# ML estimates for possibly hypothetical materials (not calculations)

Compound	Space group	Method	Result
triclinic RbCaHf₂ZnPO₉	No. 2	ML-r²SCAN	hole mass 7.1 m_e
Mn(GaH4)2	P-4n2	ML-r²SCAN	hole mass 5.1 m_e
orthorhombic Li₂TlMgCl₈	No. 59	ML-r2SCAN+U	hole mass 3.9 m_e
Ba7SrCa16Sb8As8	P4mm	ML-r2SCAN+rVV10	hole mass 0.73 m_e
monoclinic Na₅In₂Co₃C₁₀O₃₀	No. 14	ML-r2SCAN+U	hole mass 14.6 m_e
monoclinic TlLa₂UO₈	No. 10	ML-r²SCAN	hole mass 1.98 m_e
triclinic Cs₃Cr₂V₃O₁₂	No. 2	ML-r²SCAN	hole mass 22.7 m_e
rhombohedral Li₃PtSc₃O₈	No. 166	ML-r²SCAN	hole mass 2.68 m_e
Cs4In2MnF12	R-3m	ML-r2SCAN+U+rVV10	hole mass 16.2 m_e
monoclinic Cu₅Fe₂O₂(PO₄)₄	No. 5	ML-r2SCAN+U	hole mass 9.8 m_e
cubic InAsS	No. 198	ML-r2SCAN, without spin-orbit coupling, averaged at 300 K, over all directions	mean hole mass 0.53 mₑ
MgZn3Ti4O12	Im-3	ML-r²SCAN	hole mass 1.91 m_e
triclinic C₈H₁₅FN₆O₄Se	No. 2	ML-r2SCAN+rVV10	hole mass 9.8 m_e
monoclinic CaTmCuGaO₅	No. 8	ML-r²SCAN	hole mass 0.90 m_e
SrH4PdS5	P-1	ML-r2SCAN+rVV10, without spin-orbit coupling, averaged at 300 K, over all directions	mean hole mass 2.29 mₑ
Rb2CeCu3F12	R-3m	ML-r²SCAN	hole mass 7.9 m_e